Estimated by a model fitted to DFT

## cubic C(100) covered by SrSi$_6$N$_8$(010)
ML-predicted r2SCAN+rVV10 results
W$_{sep}$: 3.52 J/m2